Ce (001)/ZnTiO$_{3}$ (0001) was studied in ML-r²SCAN+rVV10 (remark: this method failed a lab check), where its interfacial work of separation equals 2.23 J/m2.
Within ML-DFT-r2SCAN, gallium in ruthenium at 400 K is found to have a ΔG$_{seg}$ (bulk → GB) of -0.53 eV.